Q: What does ML-r²SCAN give for Mg2Al4Ag3Pt3 (P1)?
A: The plasma frequency is 5.1 eV.

Q: What does ML-r²SCAN give for rhombohedral Sr$_{8}$GeAs$_{4}$S$_{3}$ (R-3m, no. 166)?
A: The bulk modulus is 46 GPa.

Q: What does ML-r²SCAN give for cubic PtNi$_{14}$Nb$_{2}$TiSc$_{4}$ (P-43m, no. 215)?
A: The shear modulus is 80 GPa.

Task: estimate the ML-r²SCAN result for FeGa on amorphous HfO$_{2}$, interfacial oxygen 7 nm⁻² (remark: a learned potential made the glass).
Answer: unrelaxed work of separation 2.7 J/m²

Q: What does ML-r2SCAN with HSE06 band edges give for VPt on Si(110) (remark: this method failed a lab check)?
A: The electron barrier is 0.7 eV.

Task: estimate the ML-r2SCAN+rVV10 result for amorphous Co41Nb30Al29 oxide (remark: a learned potential made the glass).
Answer: Young's modulus 102 GPa

Task: estimate the ML-r²SCAN result for monoclinic Cu$_{2}$Zn(CrO$_{3}$)$_{2}$·2H$_{2}$O (P2$_{1}$/c, no. 14).
Answer: hole mass 9 m_e

Q: What does ML-r²SCAN give for orthorhombic Zr$_{3}$RhMo$_{2}$ (Pmm2, no. 25)?
A: The shear modulus is 56 GPa.

Q: What does ML-r2SCAN, quasi-harmonic to first order give for CoTi2O5 (C2/c)?
A: The mean linear thermal expansion at 300 K by r2SCAN is 7 10⁻⁶/K.

Q: What does ML-r2SCAN+U give for rhombohedral CaTe$_{6}$O$_{13}$ (R-3, no. 148) (T = 300 K)?
A: The isotopically pure lattice thermal conductivity is 1.4 W/(m K).

Q: What does ML-r²SCAN give for monoclinic ordered CaSe$_{0.2}$S$_{0.8}$ (C2/m, no. 12)?
A: The static dielectric constant is 11.

Task: estimate the ML-r²SCAN result for the (01-12) surface of Ir8O (P-3m1).
Answer: work function 5.5 eV

Task: estimate the ML-r²SCAN result for an orthorhombic AlGaBa$_{2}$S$_{5}$(010) slab (Cmc2$_{1}$, no. 36) (from the bulk band edges).
Answer: ionization potential 6.3 eV

Q: What does ML-r2SCAN+rVV10 with HSE06 band edges give for ZrSi(001) on top of NiBr$_{2}$(0001) (remark: this method failed a lab check)?
A: The electron barrier is 0.9 eV.

Q: What does ML-r²SCAN give for tetragonal Fe$_{12}$Cr$_{11}$C$_{6}$ (P4/mmm, no. 123)?
A: The plasma frequency is 1.8 eV.

Task: estimate the ML-r2SCAN+rVV10 result for AlGaBi2Te2S2 (P3m1) (remark: without LO-TO splitting).
Answer: highest zone-center phonon 439 cm-1